Estimates from a network trained on simulations for real and hypothetical materials

When palladium silicide (PdSi2) in Pa-3 is calculated with ML-DFT-r2SCAN, the cohesive energy with spin-orbit coupling is 4.55 eV/atom.
We ran ML-r2SCAN shifted to the HSE06 gap on FrK2Mg3H9 in R-3m and found that its refractive index at long wavelengths is 1.80.
When the Pd-Pt-Zn compound Pd4PtZn3 in Pmmm is calculated with ML-DFT-r2SCAN, the interband ε2 (1 eV) is 31.6.
When Ba2Sr2Rh6O19 in I23 is calculated with ML-DFT-r2SCAN, the Debye temperature of the mean phonon frequency is 654 K.
We ran ML-DFT-r2SCAN on TlCuLi3Zn7Co2S13 in P4mm and found that its magnetic moment is 0.001 μB per atom.
We ran ML-DFT-r2SCAN on the Y-Ir-Cu compound Y4IrCu3 in R-3m and found that its resistivity times mean free path along best axis is 12.3 ×10⁻¹⁶ Ω m².
When the Ga-Fe-Co-Ag compound Ga4FeCoAg2 in I4mm is calculated with ML-DFT-r2SCAN, the largest atomic moment is 2.27 μB.
When Sc8P3NO3 in R-3m is calculated with ML-DFT-r2SCAN, the mean sound speed is 5.10 km/s.